These calculated values have been blurred a little, so none is exact.

Note on Hf migration by the interstitial mechanism in WS2 (P63/mmc, bulk 2H, charge 0) (remark: In r2SCAN a form with the displaced host atom further from the guest, or the host further rearranged, lies up to 0.2 eV below the lowest compact form; If the spin changes on the way, to 2 unpaired electrons, the barrier in r2SCAN could be as low as 0.64 eV; If the spin changes on the way, to 2 unpaired electrons, the barrier in HSE06 could be as low as 0.69 eV): upper bound on the migration barrier (in all three dimensions) with approximate r2SCAN is 1.97 eV.
The migration barrier (within the (0 0 1) plane) obtained with approximate r2SCAN for Ni migration by the interstitial mechanism in GaN (P63mc, wurtzite, charge +2, unpaired electrons: 2) is 1.3 eV.
The approximate r²SCAN+rVV10 with HSE06 band edges data give the hole barrier from the lower sheet into the upper for PbFI on MoTe2 (remark: this method failed a lab check: barrier for holes) as 2.14 eV.
The binding energy (positive if they attract) (between neutral defects) obtained with approximate HSE06 for a native nitrogen interstitial complexed with arsenic incorporated on the nitrogen sublattice in gallium nitride is about -0.12 eV.
